| compound | space group | functional | predicted energy band gap [eV] |
|---|---|---|---|
| As1 K2 O6 Ta1 | P42, no. 77 | ML-PBE0 | 4.7 |